compound; symmetry; case; method; γ_surf [J/m2]
TaNbP2; Imm2; (132) slab; ML-DFT-r2SCAN; 2.40